Estimates, from a fitted model

# ML-estimated electron effective mass [free electron masses]; ML-estimated formation enthalpy [eV/atom]; ML-estimated volume per atom [Å³/atom]
LiSe is 0.440 -1.04 19.8
beryllium iron sulfide (BeFe2S4) is 1.65 -0.70 17.2
cesium iron chloride (Cs4FeCl6) is 19.7 -1.99 35
MnGeAs2 (manganese germanium diarsenide) is 0.422 -0.18 22
tetragonal thallium tin selenide (Tl4SnSe4) (P-421c, #114) is 0.260 -0.41 30
Ge0.99Mg0.01 is 0.080 -0.01 23
MnSiSb2 is 0.54 -0.08 25
NdHg4B3O10 (Cm) is 0.56 -1.87 13.3
B2H11O13P3 is 1.75 -1.62 9.8
potassium lead oxide (K8Pb3O7) is 0.91 -1.40 23
Cl5Ir2N is 2.27 -0.39 22
cubic Cd1.16Ni0.29In1.1Sn0.45O4 (Fd-3m, #227) is 0.216 -1.69 12.7
cadmium gallium phosphide (Cd6GaP5) is 0.084 -0.25 23
AlAg3As2 is 0.183 -0.15 18.8
P2S3 (diphosphorus trisulfide) is 1.42 -0.25 23
mercury gold selenide (HgAu2Se4) is 0.242 -0.10 24